Estimates from a network trained on simulations for materials that may not exist:

- 1L GaS/Tl(0001) interface: ML-r2SCAN+rVV10 with HSE06 band edges (remark: this method failed a lab check) n-type Schottky barrier 0.32 eV
- monolayer phosphorene on AuAl2(111): ML-r2SCAN+rVV10 with HSE06 band edges (remark: this method failed a lab check) n-type Schottky barrier 0.42 eV
- 1L MoSe2/ZrSiS interface: ML-r2SCAN+rVV10 with HSE06 band edges (remark: this method failed a lab check) n-type Schottky barrier 1.06 eV
- 1L SnSe/1T-TaSe2 interface: ML-r2SCAN+rVV10 with HSE06 band edges (remark: this method failed a lab check) n-type Schottky barrier 1.45 eV
- 1L GaTe/Sc(10-10) interface: ML-r2SCAN+rVV10 with HSE06 band edges (remark: this method failed a lab check) n-type Schottky barrier 1.24 eV
- 1L HfS2/Rh(100) interface: ML-r2SCAN+rVV10 with HSE06 band edges (remark: this method failed a lab check) n-type Schottky barrier 0.60 eV
- 1L MoSe2/ZrC(100) interface: ML-r2SCAN+rVV10 with HSE06 band edges (remark: this method failed a lab check) n-type Schottky barrier 0.34 eV
- 1L InSe/Sc(10-10) interface: ML-r2SCAN+rVV10 with HSE06 band edges (remark: this method failed a lab check) n-type Schottky barrier 0.94 eV
- monolayer SnSe2 on RuO2(110): ML-r2SCAN+rVV10 with HSE06 band edges (remark: this method failed a lab check) n-type Schottky barrier 0.43 eV
- 1L ZrSe2/Co(0001) interface: ML-r2SCAN+rVV10 with HSE06 band edges (remark: this method failed a lab check) n-type Schottky barrier 0.27 eV
- 1L BiOBr/TiTe2 interface: ML-r2SCAN+rVV10 with HSE06 band edges (remark: this method failed a lab check) n-type Schottky barrier 0.13 eV
- 1L GeS/Rh(100) interface: ML-r2SCAN+rVV10 with HSE06 band edges (remark: this method failed a lab check) n-type Schottky barrier 0.76 eV